Task: estimate the ML-r2SCAN meta-GGA result for monoclinic LiPdSe4 (P2/c).
Answer: volume-normalized absorption cross section of a small nanosphere in water (700–1350 nm) 5.96 μm²/μm³

Task: estimate the ML-r2SCAN shifted to the HSE06 gap result for tetragonal Eu2Ge2O7 (P4_12_12).
Answer: Vd 28.3

Task: estimate the ML-r2SCAN meta-GGA result for orthorhombic Ti2TaPd (Amm2).
Answer: single-crystal elastic constant C33 234 GPa

Q: What does ML-r2SCAN+rVV10 give for tetragonal Mg3ZnCdIn2Te8 (I-4)?
A: The electron density-of-states effective mass is 0.179 m_e.

Task: estimate the ML-r2SCAN+rVV10 result for cubic Ba6Sn2NH (Fm-3m).
Answer: L* 69.5

Q: What does ML-r2SCAN+rVV10 give for orthorhombic GaSCl (Pnnm)?
A: The largest frequency gap in the phonon band structure is 41 cm^-1.

Q: What does ML-r2SCAN meta-GGA give for Va_Sb⁰ in tetragonal Cu3SbSn4 (I-42m) (under antimony-rich conditions)?
A: The unrelaxed formation energy E_f is 1.33 eV.

Task: estimate the ML-r2SCAN meta-GGA result for LaRh2Ir2Ga (P4/mmm).
Answer: imaginary part of the interband dielectric function at 1 eV 47.2